Estimates, from a fitted model

Columns: ML-estimated thermal conductivity [W/(m K)]; ML-estimated formation enthalpy [eV/atom]; ML-estimated Debye temperature [kelvins]; ML-estimated melting temperature T_m [K]
Sc<sub>1.46</sub>Yb<sub>0.54</sub>Si<sub>2</sub>O<sub>7</sub> is 5.2 -3.5 606 2100
CrGe0.9Si0.1Te3 is 1.50 -0.28 200 1000
La<sub>2</sub>Na<sub>2</sub>GeS<sub>6</sub> (#43) is 0.96 -1.7 252 1200
HoRbP<sub>4</sub>O<sub>12</sub> is 1.84 -2.8 395 1200
Zn0.97Be0.03Se is 8.7 -0.9 279 1700
CoSn<sub>3</sub>P<sub>3</sub> is 4.20 -0.25 352 1000
CuBSeO is 3.10 -1.0 276 1000
AgSb0.4As0.6S2 is 0.323 -0.20 177 750
CoZn<sub>2</sub>Al is 32.8 -0.27 417 1200
ZrSrSb is 7.6 -0.9 233 2000
KDyW<sub>2</sub>O<sub>8</sub> (#15) is 2.88 -2.7 316 1600
CaSiPAs is 5.1 -0.76 324 1400
Cu<sub>0.45</sub>Ag<sub>0.45</sub>Li<sub>0.05</sub>InTe<sub>2</sub> (#122) is 1.41 -0.33 174 980
AlIO<sub>4</sub> is 2.04 -1.6 332 930
SnBeAs<sub>2</sub> (#122) is 10.9 -0.19 347 1200
As<sub>4</sub>Zr<sub>3</sub>Ni<sub>3</sub> is 4.45 -0.9 383 1800